Estimates, from a fitted model

# ML-estimated volume per atom [Å³]; ML-estimated melting point [kelvins]
Rb2ZrH6O6 | 11.87, 841
GaAsS3 | 23.3, 827
Fe6Ag8H6S3O11 | 12.89, 969
Hf2Al0.0282H0.9118 | 16.05, 1797
Si3Ba8Sb5 | 37.4, 1442
RbCdAsO4 | 16.44, 1247
Na4V5CdBrO15 | 15.12, 1035
K1.94Ag0.06BiPMoO8 | 16.11, 1031
Na2RbYF6 | 15.92, 1155
CrC5WO7 | 15.45, 930
Ba4NaMo3O12 | 14.47, 1686
tetragonal LaPd12 [I4/mmm] | 16.02, 1733
Ba2PScO6 | 12.86, 2126
Na2PdO2 | 13.22, 1285
Nb3Pb2O9 | 13.95, 1541
FeO13C5Br4CsF | 17.25, 575
RbGe2I9 | 42.3, 489
ScSbIr | 19.22, 1866
LiGeS2 | 19.51, 961
Cr6PSnH5O3 | 10.28, 1018
HgCr0.4Sr0.6Te2 | 30.6, 996
DyMg1.75Cd0.25Cu9 | 14.42, 1176
Zr0.12Mn2.88Hf11 | 20.1, 1747
tetragonal EuCrS4 [I41/amd] | 20.8, 1406
MgNiSnAu | 16.48, 1212
Fe0.995Co0.005BiO3 | 12.90, 1325
CsErO2 | 18.17, 2010
NdGe2Ru3 | 16.80, 1854
CaGeAl | 22.8, 1337
MnH18C4I4O4N8 | 13.51, 535
Al2Ag2Bi2Se3Cl8 | 26.5, 686
SmSc2Ge2BPd5 | 16.20, 1563